Machine-learning estimates for materials that may not exist:

## NaCeBrCl4 (space group C2/m)
ML-r²SCAN+rVV10 shifted to the HSE06 gap results
refractive index at a wavelength of 589 nm: 2.14

## Ti6Al9Co6Ni (space group P-4m2)
ML-r2SCAN results
density of states at the Fermi level with spin-orbit coupling: 0.385 per eV per atom

## Ba8BiP4 (space group F-43m)
ML-r²SCAN+rVV10 results
v_l: 2.74 km s⁻¹

## EuAlMoO6 (space group P312)
ML-r²SCAN shifted to the HSE06 gap results
absorption threshold for vertical transitions at α = 1 μm⁻¹: 2.82 eV